Machine-learning estimates, not calculations

Im-3m W(100) on I-42d ZnSnP2(110) / ML-predicted r2SCAN+rVV10 (remark: this method failed a lab check: work of separation) / separation work: 3.45 J/m2
tetragonal MnF2(101) covered by hexagonal AgCoO2(0001) / ML-predicted r2SCAN+rVV10 / separation work: 0.77 J/m2
monoclinic TiO(201) covered by hexagonal Co(0001) / ML-predicted r2SCAN+rVV10 / separation work: 3.34 J/m2
cubic FeCo(110) covered by hexagonal Mg(0001) / ML-predicted r2SCAN+rVV10 / separation work: 2.57 J/m2
TiSi2(021) [Cmcm] covered by cubic Laves phase YPt2(110) / ML-predicted r2SCAN+rVV10 / separation work: 3.61 J/m2
P63/mmc Ti(10-10) on Fm-3m Rh(111) / ML-predicted r2SCAN+rVV10 / separation work: 5.88 J/m2
cubic BN(110) covered by monoclinic BaBiO3(10-1) / ML-predicted r2SCAN+rVV10 / separation work: 1.94 J/m2
monoclinic Bi2O3(010) covered by rhombohedral CaCN2(01-12) / ML-predicted r2SCAN+rVV10 / separation work: 0.48 J/m2
tetragonal BaSrTi2O6(100) [perovskite (110)] covered by cubic SrZrO3(110) / ML-predicted r2SCAN+rVV10 / separation work: 2.9 J/m2
P63/mmc Nb2AlC(0001) on Pbam Bi2Al4O9(100) / ML-predicted r2SCAN+rVV10 (remark: this method failed a lab check: work of separation) / separation work: 0.89 J/m2
perovskite GdScO3(110) covered by tetragonal Pt3Ge(101) / ML-predicted r2SCAN+rVV10 (remark: this method failed a lab check: work of separation) / separation work: 1.43 J/m2
orthorhombic SrSi6N8(100) covered by cubic TaN(100) / ML-predicted r2SCAN+rVV10 (remark: this method failed a lab check: work of separation) / separation work: 2.42 J/m2
monoclinic Pt3Si(11-1) covered by CsCl-type ThTe(110) / ML-predicted r2SCAN+rVV10 / separation work: 2.93 J/m2
cubic MgAu(100) covered by hexagonal Mo2GaC(10-10) / ML-predicted r2SCAN+rVV10 / separation work: 1.67 J/m2
triclinic Bi4O7(010) covered by rhombohedral As(0001) / ML-predicted r2SCAN+rVV10 (remark: this method failed a lab check: work of separation) / separation work: 0.32 J/m2
Au(001) on TaN-ended Ta2N(11−21) (ε-Fe2N structure) / ML-predicted r2SCAN+rVV10 (remark: this method has passed no lab check, and failed one on pairs that react) / ideal work of separation (W_sep): 3.5 J/m2
β′-NbRu(101) covered by cubic TaC(100) / ML-predicted r2SCAN+rVV10 / separation work: 3.63 J/m2
Pd(111)/TiSi-terminated Ti5Si3(0001) (Mn5Si3 structure) interface / ML-predicted r2SCAN+rVV10 (remark: this method has passed no lab check, and failed one on pairs that react) / ideal work of separation (W_sep): 4.61 J/m2
cubic AlSb(111)B covered by cubic GaSb(111)A / ML-predicted r2SCAN+rVV10 / separation work: 2.08 J/m2
C2/m Pt3Si(10-1) on Fm-3m Al(110) / ML-predicted r2SCAN+rVV10 / separation work: 3.61 J/m2
Al(111)/CaSnO3(001) (orthorhombic perovskite structure) interface / ML-predicted r2SCAN+rVV10 (remark: this method failed a lab check: a work of adhesion's change between two substrates) / ideal work of separation (W_sep): 1.94 J/m2
Fd-3m La2Hf2O7(110) on P-43m Cu3VS4(110) / ML-predicted r2SCAN+rVV10 / separation work: 0.79 J/m2
cubic MgRh2O4(110) covered by monoclinic Nb2Se3(10-1) / ML-predicted r2SCAN+rVV10 (remark: this method failed a lab check: work of separation) / separation work: 1.42 J/m2
C-type Dy2O3(110) covered by bcc Cr(100) / ML-predicted r2SCAN+rVV10 (remark: this method failed a lab check: work of separation) / separation work: 1.87 J/m2
orthorhombic BaPdS2(110) covered by orthorhombic CaCl2(010) / ML-predicted r2SCAN+rVV10 / separation work: 0.5 J/m2
I4/mmm Ba2HfS4(110) on F-43m BN(110) / ML-predicted r2SCAN+rVV10 / separation work: 0.58 J/m2
P4/mbm V3B2(110) on Im-3m W(110) / ML-predicted r2SCAN+rVV10 / separation work: 5.67 J/m2
P3121 IrGe4(10-11) on Fm-3m Pt(100) / ML-predicted r2SCAN+rVV10 / separation work: 3.83 J/m2
cubic LaPt2(100) covered by cubic RuAl(100) / ML-predicted r2SCAN+rVV10 / separation work: 3.62 J/m2
half-Heusler YPtSb(110) covered by hexagonal Dy(0001) / ML-predicted r2SCAN+rVV10 (remark: this method failed a lab check: work of separation) / separation work: 2.46 J/m2
cubic Rb3AuO(110) covered by monoclinic HfSe3(001) / ML-predicted r2SCAN+rVV10 / separation work: 0.4 J/m2
hexagonal InGaO3(0001) covered by antiperovskite Ti3AlC(111) / ML-predicted r2SCAN+rVV10 (remark: this method failed a lab check: work of separation) / separation work: 3.44 J/m2